Machine-learning estimates, not calculations

[ML-estimated r2SCAN+rVV10] ZnF₂(110) [P4₂/mnm]/Ar(100) [Fm-3m]: interface separation energy = 0.13 J m⁻²
[ML-estimated r2SCAN+rVV10] CuZn(110) on Ga2O3(0001) (corundum structure) (remark: this method failed a lab check: a work of adhesion's change between two substrates): work of interfacial separation per unit area = 1.42 J m⁻²
[ML-estimated r2SCAN+rVV10] ZnTe(110) [F-43m]/Ag₂SeO₄(011) [Fddd]: interface separation energy = 0.76 J m⁻²
[ML-estimated r2SCAN+rVV10] Ti₂AlC(0001) [P6₃/mmc]/NdGa₂(10-11) [P6/mmm]: interface separation energy = 3.25 J m⁻²
[ML-estimated r2SCAN+rVV10] TaTe₄(100) [P4/mcc]/Cr(100) [Im-3m]: interface separation energy = 1.72 J m⁻²
[ML-estimated r2SCAN+rVV10] NbC(100) [Fm-3m]/TmMg(110) [Pm-3m]: interface separation energy = 2.68 J m⁻²
[ML-estimated r2SCAN+rVV10] BaAg₅(0001) [P6/mmm]/LiF(100) [Fm-3m] (remark: this method failed a lab check: work of separation): interface separation energy = 0.45 J m⁻²
[ML-estimated r2SCAN+rVV10] YIr₂(100) [Fd-3m]/BiO₂(100) [C2/c] (remark: this method failed a lab check: work of separation): interface separation energy = 4.96 J m⁻²
[ML-estimated r2SCAN+rVV10] Y₅Si₃(10-10) [P6₃/mcm]/CaCl₂(010) [Pnnm] (remark: this method failed a lab check: work of separation): interface separation energy = 0.88 J m⁻²
[ML-estimated r2SCAN+rVV10] VRh₃(111) [Pm-3m]/Si(100) [Fd-3m] (remark: this method failed a lab check: work of separation): interface separation energy = 3.6 J m⁻²
[ML-estimated r2SCAN+rVV10] PdGa(100) [P2₁3]/InSe(0001) [P6₃/mmc] (remark: this method failed a lab check: work of separation): interface separation energy = 0.55 J m⁻²
[ML-estimated r2SCAN+rVV10] Ti₃B₄(001) [Immm]/Sr₂Si(100) [Pnma] (remark: this method failed a lab check: work of separation): interface separation energy = 1.61 J m⁻²
[ML-estimated r2SCAN+rVV10] ZrNi₃(0001) [P6₃/mmc]/MoGe₂(100) [Pnma]: interface separation energy = 3.51 J m⁻²
[ML-estimated r2SCAN+rVV10] Sr(001)/W-ended WC(0001) (remark: this method has passed no lab check, and failed one on pairs that react): work of interfacial separation per unit area = 1.83 J m⁻²
[ML-estimated r2SCAN+rVV10] CoPt(101) [P4/mmm]/RuO₂(110) [P4₂/mnm]: interface separation energy = 1.65 J m⁻²
[ML-estimated r2SCAN+rVV10] Pnma Cr3C(010) on P-3m1 Ni2In3(0001): interface separation energy = 3.58 J m⁻²
[ML-estimated r2SCAN+rVV10] Ga₄GeO₈(20-1) [C2/m]/Ba₂PCl(01-12) [R-3m]: interface separation energy = 0.79 J m⁻²
[ML-estimated r2SCAN+rVV10] Fm-3m ScSb(100) on I-4 Ni3P(110): interface separation energy = 1.9 J m⁻²
[ML-estimated r2SCAN+rVV10] LiNbO₂(0001) [P6₃/mmc]/SiO₂(101) [P4₁2₁2]: interface separation energy = 1.83 J m⁻²
[ML-estimated r2SCAN+rVV10] MgSc₂S₄(110) [Fd-3m]/CdSe(110) [F-43m]: interface separation energy = 0.65 J m⁻²
[ML-estimated r2SCAN+rVV10] Ag(111)/α-silicon nitride-type Si₃N₄(0001) (remark: this method failed its lab check): work of interfacial separation per unit area = 0.79 J m⁻²
[ML-estimated r2SCAN+rVV10] Im-3m Ta(110) on R-3m LiCoO2(10-14) (remark: this method failed a lab check: work of separation): interface separation energy = 4.06 J m⁻²
[ML-estimated r2SCAN+rVV10] Ge₂As₂Te₅(0001) [P-3m1]/Sc₂O₂S(0001) [P6₃/mmc]: interface separation energy = 0.25 J m⁻²
[ML-estimated r2SCAN+rVV10] Ni₃Se₂(10-11) [R32]/Sr₃P₄(100) [Fdd2] (remark: this method failed a lab check: work of separation): interface separation energy = 1.17 J m⁻²
[ML-estimated r2SCAN+rVV10] Fd-3m YPt2(100) on P63mc GaN(10-10) (remark: this method failed a lab check: work of separation): interface separation energy = 2.97 J m⁻²
[ML-estimated r2SCAN+rVV10] CuTe(001) [Pmmn]/TiTc(100) [Pm-3m]: interface separation energy = 2.11 J m⁻²
[ML-estimated r2SCAN+rVV10] Zr₃Si(100) [P4₂/n]/TmTl(100) [Pm-3m]: interface separation energy = 3.02 J m⁻²
[ML-estimated r2SCAN+rVV10] Fm-3m Pb(111) on Cmcm KCuO2(110) (remark: this method failed a lab check: work of separation): interface separation energy = 0.54 J m⁻²
[ML-estimated r2SCAN+rVV10] Ir(001)/Zr-ended Zr₂SnC(0001) (remark: this method has passed no lab check, and failed one on pairs that react): work of interfacial separation per unit area = 6.03 J m⁻²
[ML-estimated r2SCAN+rVV10] WN(10-10) [P-6m2]/BaAg₂(011) [Imma]: interface separation energy = 1.38 J m⁻²
[ML-estimated r2SCAN+rVV10] R-3m B6O(0001) on Fd-3m Si(100): interface separation energy = 3.19 J m⁻²
[ML-estimated r2SCAN+rVV10] ZrO₂(110) [Pca2₁]/NdAlO₃(11-20) [R-3c]: interface separation energy = 2.42 J m⁻²